Estimates, from a fitted model

Columns: ML-estimated lattice constant a [Å]; ML-estimated enthalpy of formation [eV/atom]; ML-estimated thermal conductivity [W/m·K]; ML-estimated Debye temperature θ_D [K]
CsMo3Te3 (P63/m) 10.40, -0.56, 1.8, 170
HgRhSi (P6/mmm) 4.565, -0.38, 24, 260
B<sub>2</sub>Fe<sub>5</sub> (R-3m, rhombohedral) 6.71, -0.20, 22, 560
Nb2SB0.77C0.23 (P63/mmc) 3.480, -0.94, 21, 490
LiSr<sub>2</sub>HC<sub>3</sub> (P4/mbm, tetragonal) 7.25, -0.30, 3.1, 380
Ir<sub>0.2336</sub>Pd<sub>2.6864</sub>Au<sub>0.148</sub>Sn<sub>0.932</sub> (Pm-3m, cubic) 4.392, -0.46, 15, 270
Ba<sub>0.87</sub>Eu<sub>0.13</sub>Ge<sub>3</sub>Pt (I4mm, tetragonal) 4.874, -0.66, 16, 260
KMgBiO3 (P213) 6.81, -1.96, 1.4, 280
Zn<sub>2</sub>AsPt<sub>3</sub> (Fd-3m, cubic) 7.06, -0.44, 18, 230
GeSe<sub>6</sub>O<sub>13</sub> (R-3, rhombohedral) 10.54, -0.99, 2.0, 290
La<sub>2.7</sub>Ce<sub>0.3</sub>TiSb<sub>5</sub> (P6<sub>3</sub>/mcm, hexagonal) 10.28, -1.12, 7.4, 230
LaAlBi<sub>2</sub> (P6/mmm, hexagonal) 7.47, -0.63, 1.7, 180
TmZn<sub>2</sub>Ge<sub>2</sub> (I4/mmm, tetragonal) 4.189, -0.43, 17, 290
Zr5P4Pd4 (I4/m) 7.99, -1.21, 4.7, 340
Ce2Si2RuRh (P63/mmc) 5.265, -0.93, 2.8, 250
Al<sub>2</sub>Ni (Fm-3m, cubic) 5.705, -0.46, 110, 490